| Compound | Symmetry | Method | Poisson's ratio |
|---|---|---|---|
| rhombohedral Co$_2$Fe$_2$MnTi$_3$ | R3m, rhombohedral | ML-r2SCAN meta-GGA | 0.243 |
| triclinic Co$_2$In$_3$PtY$_3$ | P1, triclinic | ML-r2SCAN meta-GGA | 0.319 |
| orthorhombic Au$_4$Ca$_4$Sr$_3$ | Pmmm, orthorhombic | ML-r2SCAN meta-GGA | 0.346 |
| BaSc2Ti14PdN17 | Pmm2 | ML-r2SCAN meta-GGA | 0.246 |